Estimated by a model fitted to DFT

Crystal, Method, Remark, Work of separation [J/m²]
tetragonal CdZnTe2(100) [zincblende (110)] with a cubic ZrN(100) overlayer, surrogate r2SCAN+rVV10, this method failed a lab check: work of separation, 0.83